{"compound": "CuZn (110) on LaOBr (001) (matlockite type)", "method": "ML-r2SCAN+rVV10 with HSE06 band edges", "Schottky barrier height for electrons [eV]": 1.93}
{"compound": "Pb (111) on BaF₂ (111) (fluorite type)", "method": "ML-r2SCAN+rVV10 with HSE06 band edges", "Schottky barrier height for electrons [eV]": 3.37}
{"compound": "Pb (111) on MgO (001) (rock salt type)", "method": "ML-r2SCAN+rVV10 with HSE06 band edges", "Schottky barrier height for electrons [eV]": 3.71}
{"compound": "W(110) on BaO-ended BaZrO3(001) (cubic perovskite structure)", "method": "ML-r2SCAN+rVV10 with HSE06 band edges", "Schottky barrier height for electrons [eV]": 0.88}
{"compound": "Nb (110) on MgO (110) (rock salt type)", "method": "ML-r2SCAN+rVV10 with HSE06 band edges", "Schottky barrier height for electrons [eV]": 2.41}
{"compound": "Ru(0001) on YF3(111) (β-YF3 structure)", "method": "ML-r2SCAN+rVV10 with HSE06 band edges", "Schottky barrier height for electrons [eV]": 4.17}
{"compound": "Cd (0001) on LiGaO₂ (010) (β-NaFeO2 type)", "method": "ML-r2SCAN+rVV10 with HSE06 band edges", "Schottky barrier height for electrons [eV]": 1.54}
{"compound": "Pt₃Sn (111) on HfO₂ (111) (baddeleyite structure)", "method": "ML-r2SCAN+rVV10 with HSE06 band edges", "Schottky barrier height for electrons [eV]": 2.32}
{"compound": "Al (111) on LaScO₃ (100) (orthorhombic perovskite type)", "method": "ML-r2SCAN+rVV10 with HSE06 band edges", "Schottky barrier height for electrons [eV]": 1.70}
{"compound": "Nb (110) on LiGaO₂ (010) (β-NaFeO2 type)", "method": "ML-r2SCAN+rVV10 with HSE06 band edges", "Schottky barrier height for electrons [eV]": 0.90}
{"compound": "Cu₃Au (111) on Nb₂O₅ (111) (B-type pentoxide type)", "method": "ML-r2SCAN+rVV10 with HSE06 band edges", "Schottky barrier height for electrons [eV]": 0.56}
{"compound": "Re(0001) on CaF2(110) (fluorite structure)", "method": "ML-r2SCAN+rVV10 with HSE06 band edges", "Schottky barrier height for electrons [eV]": 4.12}
{"compound": "Ti (0001) on BaO-ended BaTiO₃ (001) (cubic perovskite type)", "method": "ML-r2SCAN+rVV10 with HSE06 band edges", "Schottky barrier height for electrons [eV]": 0.01}
{"compound": "Zr (0001) on Nb₂O₅ (100) (B-type pentoxide type)", "method": "ML-r2SCAN+rVV10 with HSE06 band edges", "Schottky barrier height for electrons [eV]": 0.44}
{"compound": "In (101) on CaMoO₄ (112) (scheelite type)", "method": "ML-r2SCAN+rVV10 with HSE06 band edges", "Schottky barrier height for electrons [eV]": 0.54}
{"compound": "Pt3Sn(111) on NaCl(110) (rock salt structure)", "method": "ML-r2SCAN+rVV10 with HSE06 band edges", "Schottky barrier height for electrons [eV]": 3.39}